# A fitted model's guesses for known or invented materials

We ran ML-r2SCAN on amorphous Fe₀.₅₁Co₀.₂₆P₀.₁₅Ta₀.₀₈ (remark: a learned potential made the glass) and found that its density ρ is 8.71 g/cc. When amorphous Y34Mo24Si21Al21 oxide is calculated with ML-r2SCAN+rVV10 (remark: a learned potential made the glass), the density ρ is 4.41 g/cc. We ran ML-r2SCAN+rVV10 on amorphous As₀.₆₁Te₀.₂₂S₀.₁₁Si₀.₀₆ (remark: a learned potential made the glass) and found that its density ρ is 4.60 g/cc. When amorphous Si84W16 oxide is calculated with ML-r2SCAN+rVV10 (remark: a learned potential made the glass), the density ρ is 2.95 g/cc. We ran ML-r2SCAN+rVV10 on amorphous Si₀.₇₉Y₀.₂₁Ox (remark: a learned potential made the glass) and found that its density ρ is 2.88 g/cc. We ran ML-r2SCAN on amorphous Ir₀.₇₂B₀.₁₉Ta₀.₀₉ (remark: a learned potential made the glass) and found that its density ρ is 16.19 g/cc. We ran ML-r2SCAN+rVV10 on amorphous Se₀.₅₅Te₀.₃₉Ge₀.₀₆ (remark: a learned potential made the glass) and found that its density ρ is 4.94 g/cc. We ran ML-r2SCAN on amorphous Fe₀.₅₇Zr₀.₂₇Ni₀.₁₆ (remark: a learned potential made the glass) and found that its density ρ is 7.52 g/cc. We ran ML-r2SCAN on amorphous Fe₀.₇₇B₀.₂Cu₀.₀₃ (remark: a learned potential made the glass) and found that its density ρ is 7.38 g/cc. When amorphous P89Hf11 oxide is calculated with ML-r2SCAN+rVV10 (remark: a learned potential made the glass), the density ρ is 3.00 g/cc. When amorphous Ta59Zn41 oxide is calculated with ML-r2SCAN+rVV10 (remark: a learned potential made the glass), the density ρ is 7.25 g/cc. We ran ML-r2SCAN+rVV10 on amorphous Sn₀.₈₄Lu₀.₁₆Ox (remark: a learned potential made the glass) and found that its density ρ is 7.01 g/cc. We ran ML-r2SCAN+rVV10 on amorphous Si62Bi21B17 oxide (remark: a learned potential made the glass) and found that its density ρ is 3.66 g/cc. When amorphous Si85Pb15 oxide is calculated with ML-r2SCAN+rVV10 (remark: a learned potential made the glass), the density ρ is 3.15 g/cc. We ran ML-r2SCAN+rVV10 on amorphous Ge27Te57Se16 (remark: a learned potential made the glass) and found that its density ρ is 5.15 g/cc. We ran ML-r2SCAN+rVV10 on amorphous S₀.₃₈Ge₀.₃₆Te₀.₂₆ (remark: a learned potential made the glass) and found that its density ρ is 4.05 g/cc.